# Properties predicted by machine learning for materials that may not exist

With ML-HSE06, we obtain for glassy Si0.41Al0.38La0.1Mg0.11O1.39N0.17 (remark: a learned potential made the glass) a predicted gap with tail states of 4.70 eV.
With ML-r²SCAN with HSE06's shift, we obtain for amorphous W53K31Y16 oxynitride with 50% N (remark: a learned potential made the glass; this method failed a lab check) a predicted Tauc gap of 3.24 eV.
Calculations on the IrTe2/GaS monolayer junction with ML-r²SCAN+rVV10 yield a unrelaxed work of separation of 0.24 J/m².
With ML-HSE06 + spin-orbit coupling, we obtain for In0.9375Al0.0625As0.9375Sb0.0625/In0.0625Al0.625Ga0.3125Sb, (001) orientation, at the in-plane lattice constant of In0.0625Al0.4375Ga0.5As0.5Sb0.5 (remark: this method failed a lab check) an electron barrier from the first layer into the second of 1.04 eV.
Calculations on monoclinic MgO3Se (space group C2/c, monoclinic) with ML-r2SCAN yield a predicted band gap of 4.59 eV.
With ML-r²SCAN+rVV10, we obtain for the Td-MoTe2/WSe2 monolayer junction a unrelaxed work of separation of 0.27 J/m².
Calculations on monoclinic CHo2Pt8 (space group Pm, monoclinic) with ML-r2SCAN yield a phonon-limited resistivity at 300 K of 48 μΩ cm.
Calculations on orthorhombic C2LaZr (012) (space group Pmmn, orthorhombic) with ML-r2SCAN yield a work function of 2.65 eV.